These calculated values have been blurred a little, so none is exact.

Based on approximate r2SCAN+rVV10 with HSE06 band edges, the conduction offset (film less substrate) for TaVO5(010) (Pnma) grown on zirconium silicate (100) (I4_1/amd) is estimated at about -3.13 eV.
In approximate HSE06, the binding energy (positive if they attract) (between neutral defects) associated with Ga_Si-H_i in 4H-silicon carbide (P6_3mc) is about 3.16 eV.
The approximate r²SCAN number for the unrelaxed work of separation of largely disordered Sr3Ni on amorphous Al2O3 (remark: a learned potential made the glass) is 3.18 J/m².
Note that the approximate HSE06 segregation energy (from the interior of Si0.75Ge0.25) for carbon occupying germanium or silicon sites at the interface of silicon grown on (001)-oriented Si0.75Ge0.25 (1.66×10¹⁴ per cm²) (remark: the alloy is an ordered stand-in) is -0.05 eV.
The predicted metastable transition level below conduction band (+1/0) for Cl_O-H_i in sapphire (aluminum oxide), using approximate HSE06, is about 4.19 eV.
Modelling C on N's site next to Zr on Al's site in wurtzite AlN (P63mc) (remark: at or just beyond a band edge in HSE06) with approximate HSE06, one finds that the transition level above valence band (-1/-2) is 6.32 eV.
Based on approximate r²SCAN, the segregation energy per defect for a Σ19(116) grain boundary in Cu with C in hole 1 and C for its roomy atom is estimated at -1.28 eV.
Going by approximate HSE06, the conduction band offset (AlAs less GaAs) for the interface between AlAs and the GaAs(001) substrate should be about 0.23 eV.
Approximate PBE0 transition level above valence band (+3/+1) for La_Zr-N_O in zircon-type ZrSiO4 (remark: La_Zr–N_O(+3) may not be converged; the host may rearrange around La_Zr–N_O(+3)): about 1.47 eV.
For the binding energy (positive if they attract) (Ca_Al(-1) + v_N(0) → Ca_Al–v_N(-1)) of Ca_Al-V_N in wurtzite aluminum nitride (P6_3mc), approximate PBE0 yields 1.1 eV.
This section concerns an a-P0.7Al0.3O2.2/gallium nitride gate stack (remark: a learned potential made the glass), whose hole barrier in approximate r2SCAN with hybrid band edges is about 1.62 eV.
According to approximate r2SCAN (VASP, relaxed), the segregation energy from the bulk for B substituting for Si in atomic plane 3 of the interface between amorphous Ti0.50(Si,Ge)0.50 and Si0.5Ge0.5 (site 1, coordinated by 2 Ge and 2 Si, sample 1) equals -0.29 eV.
Method: approximate r2SCAN+rVV10 with HSE06 band edges; property: valence offset (film less substrate); structure: I-42m Ag2BaGeS4(100) on Pnma YF3(101); value: about 6.1 eV.
